Calculated results with some random noise added

compound & space group & system & functional & remark & result \\
\hline
monoclinic ZrO$_{2}$ & #14 & substitutional C on the O site neighboring H at an interstitial site & approximate HSE06 hybrid DFT & - & E$_{b}$ for neutral defects (> 0 is attractive) 2.75 eV \\
4H-SiC & P63mc & Al on Si's site next to a vacancy of C & approximate HSE06 hybrid DFT & - & E$_{b}$ for neutral defects (> 0 is attractive) 2.96 eV \\
wurtzite GaN & P63mc & Al on Ga's site next to interstitial N & approximate HSE06 hybrid DFT & - & E$_{b}$ for (Al$_\text{Ga}$-N$_\text{i}$)$^{-}$ from Al$_\text{Ga}^{0}$ + N$_\text{i}^{-}$ (> 0 is attractive) 0.43 eV \\
monoclinic HfO$_{2}$ & #14 & migration of the Ar interstitial, charge state 0 & approximate r2SCAN meta-GGA & - & migration barrier in the (1 0 0) plane 2.37 eV \\
beta-Si$_{3}$N$_{4}$ & - & substitutional O on the N site neighboring O at an interstitial site & approximate HSE06 hybrid DFT & - & E$_{b}$ for (O$_\text{N}$-O$_\text{i}$)$^{0}$ from O$_\text{N}^{+}$ + O$_\text{i}^{-}$ (> 0 is attractive) 2.52 eV \\
monoclinic HfZrO$_{4}$ & #7 & substitutional C on the O site neighboring substitutional La on the Zr site, modeled as an ordered alloy & approximate HSE06 hybrid DFT & - & (−/3−) defect level above the top of the valence band 3.62 eV \\
diamond cubic Si & Fd-3m & Bi on Si's site next to In on Si's site & approximate HSE06 hybrid DFT & - & E$_{b}$ for p-type limit, E$_{F}$ = E$_{v}$ (> 0 is attractive) 0.5 eV \\
β-Ga2O3 & C2/m & Ti on Ga's site next to Zn on Ga's site & approximate HSE06 hybrid DFT & - & E$_{b}$ for n-type limit, E$_{F}$ = E$_{c}$ (> 0 is attractive) 0.06 eV \\
wurtzite AlN & #186 & substitutional Sc on the Al site neighboring substitutional Y on the Al site & approximate HSE06 hybrid DFT & - & (0/−) defect level above the top of the valence band 5.35 eV \\
ZB GaAs & - & substitutional Si on the Ga site neighboring a Ga vacancy & approximate HSE06 hybrid DFT & v_Ga can rearrange into a lower defect & E$_{b}$ for neutral defects (> 0 is attractive) 1.48 eV \\
sapphire (Al$_{2}$O$_{3}$) & - & substitutional Mg on the Al site neighboring substitutional Mg on the Al site & approximate HSE06 hybrid DFT & the host may rearrange around Mg_Al–Mg_Al(+2) & (2+/+) defect level above the top of the valence band -0.09 eV \\
α-quartz SiO$_{2}$ & #154 & substitutional B on the Si site neighboring substitutional P on the Si site & approximate HSE06 hybrid DFT & the host may rearrange around B_Si–P_Si(-2) & E$_{b}$ for n-type limit, E$_{F}$ = E$_{c}$ (> 0 is attractive) -0.08 eV \\
bixbyite In2O3 & Ia-3 & Si on In's site next to a vacancy of In & approximate HSE06 hybrid DFT & the host may rearrange around Si_In–v_In(+3); the host may rearrange around Si_In–v_In(+2) & (3+/2+) defect level above the top of the valence band 0.07 eV \\
bixbyite Y$_{2}$O$_{3}$ & #206 & migration of the Ca interstitial, charge state +2 & approximate r2SCAN meta-GGA & - & barrier to long-range migration in three dimensions 1.15 eV \\
zinc-blende ZnSe & #216 & migration of the Br interstitial, charge state -1 & approximate HSE06 hybrid DFT & - & barrier to long-range migration in three dimensions 0.31 eV \\
zircon-type HfSiO$_{4}$ & #141 & diffusion of O-site N via O vacancies, charge state -1 & approximate r2SCAN meta-GGA & At the highest saddle the closed shell isn't the lowest electronic state & migration barrier along [0 1 0] 3.94 eV \\
wurtzite ZnO & - & substitutional Ag on the Zn site neighboring substitutional Li on the Zn site & approximate HSE06 hybrid DFT & Li_Zn probably holds its hole too weakly here & E$_{b}$ for (Ag$_\text{Zn}$-Li$_\text{Zn}$)$^{2-}$ from Ag$_\text{Zn}^{-}$ + Li$_\text{Zn}^{-}$ (> 0 is attractive) -0.22 eV \\
diamond-cubic C & #227 & migration of the Ge interstitial, charge state +2 & approximate r2SCAN meta-GGA & - & barrier to long-range migration in three dimensions 4.74 eV \\
WSe2 & P63/mmc & Cr migration by the interstitial mechanism, bulk 2H, charge +1, unpaired electrons: 5 & approximate r2SCAN meta-GGA & - & migration barrier in the (0 0 1) plane 0.61 eV \\
hexagonal BN & #194 & migration of the Ca interstitial, charge state +2 & approximate r2SCAN meta-GGA & - & migration barrier in the (0 0 1) plane 0.43 eV \\
monoclinic InGaZnO$_{4}$ & #10 & substitutional N on the O site neighboring antisite Zn on the Ga sublattice, modeled as an ordered alloy & approximate HSE06 hybrid DFT & - & E$_{b}$ for n-type limit, E$_{F}$ = E$_{c}$ (> 0 is attractive) -0.5 eV \\
zinc-blende ZnS & #216 & migration of the Ag interstitial, charge state +1 & approximate r2SCAN meta-GGA & - & barrier to long-range migration in three dimensions 0.45 eV \\